Estimates from a network trained on simulations for real and hypothetical materials (not simulated directly):

orthorhombic Ca2InN [#63] / ML-HSE / predicted band gap: 0.0 eV
monoclinic C5H13N3O5 [#4] / ML-HSE / predicted band gap: 5.7 eV
orthorhombic FeO15V5 [#67] / ML-HSE / predicted band gap: 1.5 eV
monoclinic AgCl8Cu2Pd [#10] / ML-HSE / predicted band gap: 0.2 eV
trigonal MnNiO6Sb [#163] / ML-HSE / predicted band gap: 0.0 eV
Ca2YbTe3 [P-3m1] / ML-HSE / predicted band gap: 1.5 eV
GeSiN2 [P-4m2] / ML-HSE / predicted band gap: 1.2 eV
Y2ScSbO7 [Imma] / ML-HSE / predicted band gap: 4.8 eV
V2AgSn6Sb6Mo2Au [P3m1] / ML-HSE / predicted band gap: 0.0 eV
orthorhombic AlInPo6Y2 [#36] / ML-HSE / predicted band gap: 1.0 eV
monoclinic As3GeSi2 [#8] / ML-GW (G0W0 from HSE06) / predicted band gap: 1.6 eV
triclinic Ba3BiLaO12Se3 [#2] / ML-DD-r2SCANH with spin-orbit coupling / predicted band gap: 5.6 eV
monoclinic Br3Ca2F5Si [#14] / ML-HSE / predicted band gap: 5.8 eV
monoclinic HfN4Sc2Ta [#10] / ML-HSE / predicted band gap: 0.0 eV
orthorhombic Cs2H2O4Si [#51] / ML-DD-r2SCANH with spin-orbit coupling / predicted band gap: 8.3 eV
orthorhombic O11Rb2Sb4 [#52] / ML-HSE / predicted band gap: 3.6 eV
triclinic CrO5Ti [#1] / an ML model of an optimally tuned hybrid with spin-orbit coupling / predicted band gap: 3.3 eV
Cd2ZnTe2Se [Imm2] / ML-GW (G0W0 from r2SCAN) / predicted band gap: 1.9 eV
monoclinic MnO4Pr [#14] / ML-HSE (remark: 4f levels left out) / predicted band gap: 2.8 eV
rhombohedral MgSc2Te4 [#166] / ML-G0W0 with spin-orbit coupling / predicted band gap: 1.6 eV
trigonal CaLaPrSi2Y [#164] / ML-HSE (remark: 4f levels left out) / predicted band gap: 0.0 eV
monoclinic Cs2FHS [#11] / ML-G0W0 with spin-orbit coupling / predicted band gap: 5.8 eV
monoclinic B4CuFe2O10 [#14] / ML-HSE / predicted band gap: 3.3 eV
B2Si2O7 [P4/nbm] / ML-GW (G0W0 from HSE06) / predicted band gap: 10.2 eV
tetragonal MgPt5Te [#123] / ML-HSE / predicted band gap: 0.0 eV
rhombohedral AsLi6NaO6 [#166] / ML-HSE / predicted band gap: 4.8 eV
cubic Pb15SbTe16 [#229] / ML-HSEsol / predicted band gap: 0.0 eV
monoclinic MnNd2NiO6 [#12] / ML-HSE (remark: 4f levels left out) / predicted band gap: 2.8 eV
monoclinic BeO3SrZn [#9] / ML-DD-r2SCANH with spin-orbit coupling / predicted band gap: 6.1 eV
orthorhombic As2BaCdK2 [#61] / ML-HSE / predicted band gap: 1.0 eV
Na2BaMg(PO4)2 [P-3m1] / ML-HSE / predicted band gap: 7.0 eV
orthorhombic Ba2La2Se10Sr [#65] / ML-HSE / predicted band gap: 1.0 eV